Output of a DFT surrogate for materials that may not exist (not first-principles results).

ML-HSE06 with spin–orbit coupling run on InP–MgS0.5Se0.25Te0.25 heterointerface, pseudomorphic on InP(001) (remark: this method failed a lab check) finished: valence band discontinuity ΔE_v (positive if higher in InP) = 0.71 eV
ML-r2SCAN+rVV10 run on a-Si0.67Sr0.24P0.09O1.805 (remark: a learned potential made the glass) finished: energy of formation = -3.03 eV atom⁻¹